ML-r2SCAN+rVV10 predicts that Pd(001) on MoSi2(001) (molybdenum disilicide structure) (remark: this method failed a lab check) has a work of separation of 4.74 J/m².
ML-r2SCAN predicts that a Na9Li3Au4O8(10-17) slab (R3, rhombohedral) has an ionization energy of 3.18 eV.
ML-r2SCAN and r2SCAN+rVV10 predicts that SnAsH19C25O4 (I4_1/a, tetragonal) has a static dielectric constant of 3.76.
an ML model of a dielectric-dependent hybrid+SOC predicts that the PbSnO3/Sr0.5Pb0.5ZrO3 interface, pseudomorphic on PbSnO3(001) (remark: this method failed a lab check) has an electron barrier from the first layer into the second of 1.55 eV.
ML-HSE06 gives LuAl2In3O8 (P-1, triclinic) an electronic permittivity of 4.08.
ML-HSE06 predicts that Li on Ca's site in Ca2Sn (Pnma) (remark: further charges may be stable) has a transition level above valence band (0/-1) of 0.00 eV.
ML-r2SCAN predicts that a CaLaCuSi3(1 1 1) slab (Fmmm, orthorhombic) has a work function of 3.54 eV.
ML-r2SCAN predicts that the Y2In/ZnS (001) interface has an interface energy of -2.24 J/m².
ML-r2SCAN gives Sr2ScN (P4/nmm) a formation energy of -0.86 eV per atom.
ML-r2SCAN+rVV10 with HSE06 band edges gives S_{i} in Li2BaS2 (I4/mmm, tetragonal) (remark: further charges may be stable) a transition level above valence band (+1/0) of 0.42 eV.
ML-r2SCAN+rVV10 with HSE06 band edges gives the Pd (110)–SnO monolayer interface (remark: this method failed a lab check) an electron barrier of 2.19 eV.
ML-r2SCAN predicts that Mg4In3 (Immm) has a shear modulus of 17.0 GPa.